Estimates for ideal, clean interfaces

## cubic ZnS(110)/Ar(111) junction
ML-estimated r2SCAN+rVV10 results
work of separation: 0.1 J/m²

## Fm-3m NbC(100) on Pnma SrCO3(101)
ML-estimated r2SCAN+rVV10 results
remark: this method failed a lab check: work of separation
work of separation: 0.6 J/m²

## VH2(111)/Pd4Se(100) junction
ML-estimated r2SCAN+rVV10 results
work of separation: 3 J/m²

## HfGe2(010)/TaN(10-11) (P-62m) junction
ML-estimated r2SCAN+rVV10 results
work of separation: 3.1 J/m²

## Ti2C(111)/NbBO4(100) junction
ML-estimated r2SCAN+rVV10 results
remark: this method failed a lab check: work of separation
work of separation: 4 J/m²

## ThO2(111)/MoSe2(0001) junction
ML-estimated r2SCAN+rVV10 results
work of separation: 0.4 J/m²

## Ru(0001)/MgS(100) junction
ML-estimated r2SCAN+rVV10 results
remark: this method failed a lab check: work of separation
work of separation: 1.5 J/m²

## Mo3Si(110)/CsBr(110) junction
ML-estimated r2SCAN+rVV10 results
remark: this method failed a lab check: work of separation
work of separation: 0.7 J/m²

## Nb3Si2(111)/TiAl(101) junction
ML-estimated r2SCAN+rVV10 results
work of separation: 3.7 J/m²

## Pnma PtGe(011) on R-3m NaLuS2(10-14)
ML-estimated r2SCAN+rVV10 results
remark: this method failed a lab check: work of separation
work of separation: 0.7 J/m²

## Ag3Sn(001)/LiGa(111) junction
ML-estimated r2SCAN+rVV10 results
work of separation: 1.2 J/m²

## YGa2(0001)/Ag5SbS4(110) junction
ML-estimated r2SCAN+rVV10 results
remark: this method failed a lab check: work of separation
work of separation: 2.5 J/m²

## Gd2BiO2(001)/Ni3Se2(10-11) junction
ML-estimated r2SCAN+rVV10 results
work of separation: 2.2 J/m²

## CuS(0001)/Ta2Si(112) junction
ML-estimated r2SCAN+rVV10 results
work of separation: 3.6 J/m²

## Ti5Al2C3(0001)/BaTe3(101) junction
ML-estimated r2SCAN+rVV10 results
remark: this method failed a lab check: work of separation
work of separation: 3.1 J/m²

## VN(001)–Sb(0001) interface
ML-estimated r2SCAN+rVV10 results
remark: this method has passed no lab check, and failed one on pairs that react
work of separation: 0.8 J/m²

## CoSi(100)/LaRh(010) junction
ML-estimated r2SCAN+rVV10 results
work of separation: 2.5 J/m²

## Pm-3m LaPd3(100) on R-3m Sb2Te2Se(0001)
ML-estimated r2SCAN+rVV10 results
remark: this method failed a lab check: work of separation
work of separation: 1.4 J/m²

## Fm-3m Al(111) on Fm-3m SrSe(100)
ML-estimated r2SCAN+rVV10 results
remark: this method failed a lab check: work of separation
work of separation: 0.6 J/m²

## LaCu2(10-11)/Ge2ON2(100) junction
ML-estimated r2SCAN+rVV10 results
remark: this method failed a lab check: work of separation
work of separation: 3.4 J/m²

## VN(100)/Pd3Sn(100) junction
ML-estimated r2SCAN+rVV10 results
work of separation: 2.4 J/m²

## NaLuS2(10-14)/tetragonal ZrO2(001) junction
ML-estimated r2SCAN+rVV10 results
work of separation: 0.8 J/m²

## Pm-3m ZrRu(110) on Cmcm CaTi2O4(010)
ML-estimated r2SCAN+rVV10 results
work of separation: 2.9 J/m²

## VH2(110)/Dy2O3(110) junction
ML-estimated r2SCAN+rVV10 results
remark: this method failed a lab check: work of separation
work of separation: 1.7 J/m²